Rough figures, taken from calculations and perturbed at random

diamond cubic Si, complex of sulfur in place of one silicon atom and a nitrogen interstitial
functional: approximate HSE06
remark: at or just beyond a band edge in HSE06
0/-1 thermodynamic level (from VBM): 0.79 eV

Cu2O in Pn-3m, Cl_O-Zn_Cu complex
functional: approximate HSE06
remark: Cl_O–Zn_Cu(+2) is lower with its parts further apart
position of the +2/+1 level above the VBM: 0.54 eV

Hf0.5Zr0.5O2 in hafnia's polar orthorhombic form, with Hf and Zr in alternate (001) planes, nearest-neighbour pair of W at a site normally held by Hf and one C atom in place of a host O atom
functional: approximate HSE06
remark: some electrons of C_O–W_Hf(-5) may be the host's own; some electrons of W_Hf(-6) may be the host's own; W_Hf(-6) may not be converged; the host may rearrange around W_Hf(-6)
binding energy (Fermi level at the conduction band's bottom): -0.97 eV

Y3Al5O12 in Ia-3d, Ag_i with charge +1, garnet
functional: approximate r2SCAN
migration barrier (in all three dimensions): 0.65 eV

monoclinic HfO2, nearest-neighbour pair of a vacancy left by a missing Hf atom and one Ti atom in place of a host Hf atom
functional: approximate HSE06
remark: the host may rearrange around Ti_Hf–v_Hf(-2); Ti_Hf–v_Hf can rearrange into a lower defect; the host may rearrange around v_Hf(-2)
reaction energy gain for Ti_Hf(0) + v_Hf(-2) → Ti_Hf–v_Hf(-2): 0.55 eV

α-quartz SiO2, C on O's site next to interstitial F
functional: approximate HSE06
remark: C_O–F_i(-3) can rearrange into a lower defect; C_O–F_i(-3) may not be converged; C_O–F_i can rearrange into a lower defect; F_i can rearrange into a lower defect
binding energy at E_F = the conduction band's bottom: -0.75 eV

C, Ar interstitial in charge state 0, diamond-cubic
functional: approximate HSE06
remark: At the highest saddle the closed shell isn't the lowest electronic state
migration barrier (in all three dimensions): 3 eV

corundum (Al2O3), C_O-Ga_Al complex
functional: approximate HSE06
remark: C_O–Ga_Al(+6) may not be converged; C_O–Ga_Al(+4) may not be converged
thermodynamic +6/+4 level above the valence band: 0.98 eV

GeO2, Ca(i)(+2), α-quartz
functional: approximate r2SCAN
diffusion barrier (along [0 0 1]): 0.27 eV

SiC in P63mc, Co interstitial [+1], 4H, unpaired electrons: 2
functional: approximate r2SCAN
long-range migration barrier (within the (0 0 1) plane): 1.73 eV

BAs in F-43m, Zr migration by the interstitial mechanism, zinc-blende, charge 0
functional: approximate HSE06
migration enthalpy (in all three dimensions): 2.57 eV

wurtzite GaN, B on Ga's site next to Mg on Ga's site
functional: approximate HSE06
association energy for B_Ga(0) + Mg_Ga(0) → B_Ga–Mg_Ga(0): 0.25 eV